# Values estimated by a neural network for materials that may not exist

ML-r2SCAN+rVV10 gives Mg(0001) on MgAl2O4(001) (spinel structure) (remark: this method failed a lab check) a contact angle of 106 degrees.
ML-r2SCAN+rVV10 predicts that Ru(0001) on YF3(001) (β-YF3 structure) (remark: this method failed a lab check) has a contact angle of 139 degrees.
ML-r2SCAN+rVV10 gives the CuPd(110)–W5Si3-structured Mo5Si3(101) interface (remark: this method failed a lab check) a contact angle of 16 degrees.
ML-r2SCAN+rVV10 predicts that the Pd(111)–Ta-terminated aluminium diboride-structured TaB2(0001) interface (remark: this method failed a lab check) has a contact angle of 0 degrees.
ML-r2SCAN+rVV10 gives Ta(110) on HfC(110) (rock salt structure) (remark: this method failed a lab check) a contact angle of 40 degrees.
ML-r2SCAN+rVV10 predicts that Tl(0001) on ZnF2(100) (rutile structure) (remark: this method failed a lab check) has a contact angle of 103 degrees.
ML-r2SCAN+rVV10 predicts that the Pb(001)–scheelite-structured CaWO4(112) interface (remark: this method failed a lab check) has a contact angle of 106 degrees.
ML-r2SCAN+rVV10 gives the Ni(001)–scheelite-structured SrMoO4(112) interface (remark: this method failed a lab check) a contact angle of 128 degrees.
ML-r2SCAN+rVV10 gives TiN(001) on Bi2O3(−101) (bismite structure) (remark: this method failed a lab check) a contact angle of 113 degrees.
ML-r2SCAN+rVV10 predicts that the Ca(111)–wurtzite-structured ZnO(11−20) interface (remark: this method failed a lab check) has a contact angle of 0 degrees.
ML-r2SCAN+rVV10 gives the Al3Sc(111)–rock salt-structured KCl(110) interface (remark: this method failed a lab check) a contact angle of 139 degrees.
ML-r2SCAN+rVV10 predicts that Ni(001) on SrF2(111) (fluorite structure) (remark: this method failed a lab check) has a contact angle of 142 degrees.
ML-r2SCAN+rVV10 gives the AgMg(110)–rock salt-structured LiF(110) interface (remark: this method failed a lab check) a contact angle of 116 degrees.
ML-r2SCAN+rVV10 gives the Au(111)–Al-terminated aluminium diboride-structured AlB2(0001) interface (remark: this method failed a lab check) a contact angle of 9 degrees.
ML-r2SCAN+rVV10 gives the Fe(110)–V-terminated 211 MAX-structured V2AlC(0001) interface (remark: this method failed a lab check) a contact angle of 34 degrees.
ML-r2SCAN+rVV10 gives the Cu(111)–anti-anatase-structured Mo2N(101) interface (remark: this method failed a lab check) a contact angle of 57 degrees.